Surrogate-model predictions

Crystal & Symmetry & Case & Functional & Remark & Result \\
\hline
GaAs & - & pair made of a molybdenum substitutional on gallium and a tin substitutional on gallium & ML-predicted DFT-HSE06 & - & binding energy for Fermi energy at the valence band edge (energy released on pairing) -0.46 eV \\
SiC & #186 & interstitial magnesium diffusion, 4H, q=+2 & ML-predicted DFT-r2SCAN & - & migration barrier 2.45 eV \\
sapphire (Al2O3) & - & pair made of a gallium substitutional on aluminum and a tungsten substitutional on aluminum & ML-predicted DFT-HSE06 & - & binding energy for Ga_Al^{0} + W_Al^{+} -> (Ga_Al-W_Al)^{+} (energy released on pairing) -0.04 eV \\
rutile (TiO2) & - & pair made of a scandium substitutional on titanium and potassium at an interstitial site & surrogate DFT-HSE06 & - & binding energy for Sc_Ti^{-} + K_i^{+} -> (Sc_Ti-K_i)^{0} (energy released on pairing) 0.06 eV \\
monoclinic ZrO2 & #14 & pair made of hydrogen at an interstitial site and nickel at an interstitial site & surrogate DFT-HSE06 & - & binding energy for neutral pair from neutral constituents (energy released on pairing) 1.04 eV \\
o-HfO2 & #29 & pair made of a fluorine substitutional on oxygen and manganese at an interstitial site & estimated DFT-HSE06 & - & binding energy for F_O^{-} + Mn_i^{3-} -> (F_O-Mn_i)^{4-} (energy released on pairing) 0.77 eV \\
AlN & - & pair made of a beryllium substitutional on aluminum and cobalt at an interstitial site & surrogate DFT-HSE06 & shallow levels aren't counted & acceptor ionization energy (0/-) 5.28 eV \\
Si & - & pair made of gold at a substitutional site and cobalt at an interstitial site & ML-estimated DFT-HSE06 & shallow levels aren't counted & ε(+/0) − Ev 0.3 eV \\
ordered Hf0.5Zr0.5O2 & #7 & pair made of a silicon substitutional on zirconium and manganese at an interstitial site, ordered arrangement of the alloy atoms & ML-estimated DFT-HSE06 & - & binding energy for Fermi energy at mid-gap (energy released on pairing) 1.48 eV \\
wurtzite GaN & P63mc & C on Ga's site next to Y on Ga's site & ML-estimated DFT-HSE06 & shallow levels aren't counted & ε(+/0) − Ev 3.04 eV \\
alpha-quartz SiO2 & #154 & pair made of a niobium substitutional on silicon and potassium at an interstitial site & ML-estimated DFT-HSE06 & - & binding energy for Nb_Si^{0} + K_i^{-} -> (Nb_Si-K_i)^{-} (energy released on pairing) 1.45 eV \\
ZnO & - & pair made of a gallium substitutional on zinc and an yttrium substitutional on zinc & surrogate DFT-HSE06 & - & binding energy for Fermi energy at the valence band edge (energy released on pairing) -0.43 eV \\
InGaZnO4 & #10 & pair made of a hafnium substitutional on indium and a tungsten substitutional on zinc, ordered arrangement of the alloy atoms & estimated DFT-HSE06 & - & binding energy for Hf_In^{+} + W_Zn^{4+} -> (Hf_In-W_Zn)^{5+} (energy released on pairing) -0.9 eV \\
bixbyite In2O3 & - & pair made of a gallium substitutional on indium and nickel at an interstitial site & ML-DFT-HSE06 & - & binding energy for Ga_In^{0} + Ni_i^{+} -> (Ga_In-Ni_i)^{+} (energy released on pairing) 0.35 eV \\
cubic diamond (C) & - & pair made of oxygen at a substitutional site and manganese at an interstitial site & estimated DFT-HSE06 & - & binding energy for Fermi energy at the conduction band edge (energy released on pairing) 5.32 eV \\
β-Ga2O3 & #12 & pair made of a nitrogen substitutional on oxygen and vanadium at an interstitial site & surrogate DFT-HSE06 & shallow levels aren't counted & ε(2+/+) − Ev 2.61 eV \\
wurtzite BeO & P63mc & Li on Be's site next to Mg on Be's site & ML-estimated DFT-HSE06 & - & binding energy for Li_Be^{-} + Mg_Be^{2-} -> (Li_Be-Mg_Be)^{3-} (energy released on pairing) -0.9 eV \\
Si2N2O & #36 & pair made of a chlorine substitutional on oxygen and an antimony substitutional on silicon & ML-estimated DFT-HSE06 & - & binding energy for Cl_O^{-} + Sb_Si^{-} -> (Cl_O-Sb_Si)^{2-} (energy released on pairing) 0.68 eV \\
c-BN & - & pair made of a nickel substitutional on boron and oxygen at an interstitial site & ML-estimated DFT-HSE06 & shallow levels aren't counted & Ec − ε(-/2-) 1.25 eV \\